Estimates for ideal, clean interfaces

estimated r2SCAN+rVV10 gives P-3m1 CaO2H2(0001) on I4/mmm Ba4As2O(101) a work of separation W_sep of 0.55 J/m^2.
estimated r2SCAN+rVV10 predicts that P6/mmm VB2(10-12) on P21/c Ag2SiS3(001) (remark: this method failed a lab check: work of separation) has a work of separation W_sep of 2 J/m^2.
estimated r2SCAN+rVV10 predicts that the Fm-3m Ag (100)/P-62m TaN (10-10) interface has a work of separation W_sep of 2.59 J/m^2.
estimated r2SCAN+rVV10 predicts that CuZn (110) on top of YOF (0001) (remark: this method failed a lab check: a work of adhesion's change between two substrates) has a work of separation W_sep of 0.38 J/m^2.